| Formula | Method | Remark | Electron barrier from the first layer into the second [eV] |
|---|---|---|---|
| BaTiO3/Y0.5La0.5ScO3 heterojunction, coherently strained to (001)-oriented SrZr0.25Ti0.75O3 | an ML model of a dielectric-dependent hybrid + SOC | this method failed a lab check | 2.90 |
| β-AlGaO3/β-AlGa0.75In0.25O3 heterojunction, coherently strained to (−201)-oriented β-Al0.75In0.5Ga0.75O3 | an ML model of a dielectric-dependent hybrid + SOC | this method failed a lab check | -0.13 |
| LaLuO3/KTaO3 heterojunction, coherently strained to (001)-oriented BaSn0.75Ge0.25O3 | an ML model of a dielectric-dependent hybrid + SOC | this method failed a lab check | -3.19 |
| PbGe0.75Hf0.25O3/SrTiO3 heterojunction, coherently strained to (001)-oriented LSAT | an ML model of a dielectric-dependent hybrid + SOC | this method failed a lab check | -0.23 |
| Na0.5K0.5TaO3/KTaO3 heterojunction, coherently strained to (001)-oriented YScO3 | an ML model of a dielectric-dependent hybrid + SOC | this method failed a lab check | -0.14 |
| β-Al1.25In0.25Ga0.5O3/β-Ga0.5Al1.5O3 heterojunction, coherently strained to (010)-oriented β-Ga2O3 | an ML model of a dielectric-dependent hybrid + SOC | this method failed a lab check | 0.72 |
| β-In0.5Al1.5O3/β-Al1.25In0.5Ga0.25O3 heterojunction, coherently strained to (010)-oriented β-Al1.25In0.25Ga0.5O3 | an ML model of a dielectric-dependent hybrid + SOC | this method failed a lab check | -0.44 |
| BaTi0.75Sn0.25O3/PbTiO3 heterojunction, coherently strained to (001)-oriented AgTaO3 | an ML model of a dielectric-dependent hybrid + SOC | this method failed a lab check | 0.07 |
| KSbO3/YScO3 heterojunction, coherently strained to (001)-oriented PbTiO3 | an ML model of a dielectric-dependent hybrid + SOC | this method failed a lab check | 3.95 |
| CaSnO3/YScO3 heterojunction, coherently strained to (001)-oriented La0.5Y0.5ScO3 | an ML model of a dielectric-dependent hybrid + SOC | this method failed a lab check | 2.68 |
| SrTi0.75Sn0.25O3/AgTaO3 heterojunction, coherently strained to (001)-oriented LaScO3 | an ML model of a dielectric-dependent hybrid + SOC | this method failed a lab check | 0.08 |
| β-Al0.75In0.5Ga0.75O3/β-Al1.5In0.25Ga0.25O3 on β-Al0.5In0.25Ga1.25O3(−201) | an ML model of a dielectric-dependent hybrid + SOC | this method failed a lab check | 0.74 |
| β-Al1.25In0.5Ga0.25O3/β-Al1.5In0.25Ga0.25O3 heterojunction, coherently strained to (010)-oriented β-Ga2O3 | an ML model of a dielectric-dependent hybrid + SOC | this method failed a lab check | 0.58 |
| La0.5Bi0.5Al0.75Sc0.25O3/NaSb0.25Nb0.75O3 heterojunction, coherently strained to (001)-oriented YScO3 | an ML model of a dielectric-dependent hybrid + SOC | this method failed a lab check | -1.03 |
| SrZr0.25Ge0.75O3/PbTiO3 on PbZr0.5Sn0.5O3(001) | an ML model of a dielectric-dependent hybrid + SOC | this method failed a lab check | -0.71 |
| NaSbO3/BaTiO3 heterojunction, coherently strained to (001)-oriented SrTiO3 | an ML model of a dielectric-dependent hybrid + SOC | this method failed a lab check | 1.04 |
| LaScO3/LaY0.5Al0.5O3 heterojunction, coherently strained to (001)-oriented PrScO3 | an ML model of a dielectric-dependent hybrid + SOC | this method failed a lab check | 0.46 |
| PbZrO3/CaSnO3 heterojunction, coherently strained to (001)-oriented K0.5Ag0.5Ta0.75Sb0.25O3 | an ML model of a dielectric-dependent hybrid + SOC | this method failed a lab check | 0.04 |
| KSb0.25Nb0.75O3/Sr0.5Pb0.5Sn0.75Ge0.25O3 heterojunction, coherently strained to (001)-oriented LaInO3 | an ML model of a dielectric-dependent hybrid + SOC | this method failed a lab check | 0.23 |
| LaIn0.25Sc0.75O3/SrZrO3 heterojunction, coherently strained to (001)-oriented PbTiO3 | an ML model of a dielectric-dependent hybrid + SOC | this method failed a lab check | -1.14 |
| AgNbO3/LaGaO3 heterojunction, coherently strained to (001)-oriented SrHfO3 | an ML model of a dielectric-dependent hybrid + SOC | this method failed a lab check | 2.26 |
| BiSc0.5Al0.5O3/CaZrO3 heterojunction, coherently strained to (001)-oriented NdGaO3 | an ML model of a dielectric-dependent hybrid + SOC | this method failed a lab check | 1.69 |
| β-In0.25Ga1.75O3/β-AlGaO3 on β-Al0.75Ga1.25O3(010) | an ML model of a dielectric-dependent hybrid + SOC | this method failed a lab check | 1.43 |
| KSbO3/K0.5Na0.5SbO3 on SrTiO3(001) | an ML model of a dielectric-dependent hybrid + SOC | this method failed a lab check | 0.76 |
| Ba0.5Sr0.5TiO3/YInO3 on LaAlO3(001) | an ML model of a dielectric-dependent hybrid + SOC | this method failed a lab check | 1.58 |
| SrHfO3/KNb0.5Ta0.5O3 heterojunction, coherently strained to (001)-oriented SrTiO3 | an ML model of a dielectric-dependent hybrid + SOC | this method failed a lab check | -2.83 |
| PbTiO3/AgTaO3 on PbHfO3(001) | an ML model of a dielectric-dependent hybrid + SOC | this method failed a lab check | 0.45 |
| β-Al0.25In0.25Ga1.5O3/β-Al1.25Ga0.75O3 on β-Al0.75In0.25GaO3(−201) | an ML model of a dielectric-dependent hybrid + SOC | this method failed a lab check | 0.88 |
| CaHfO3/LaGaO3 on SrTiO3(001) | an ML model of a dielectric-dependent hybrid + SOC | this method failed a lab check | -0.72 |
| Y0.5La0.5LuO3/PbZrO3 heterojunction, coherently strained to (001)-oriented La0.5Bi0.5In0.5Lu0.5O3 | an ML model of a dielectric-dependent hybrid + SOC | this method failed a lab check | -2.72 |
| NaNbO3/LaLuO3 heterojunction, coherently strained to (001)-oriented KTaO3 | an ML model of a dielectric-dependent hybrid + SOC | this method failed a lab check | 3.73 |
| β-In0.5Al0.5GaO3/β-Ga1.75Al0.25O3 heterojunction, coherently strained to (010)-oriented β-Al0.75In0.5Ga0.75O3 | an ML model of a dielectric-dependent hybrid + SOC | this method failed a lab check | 0.25 |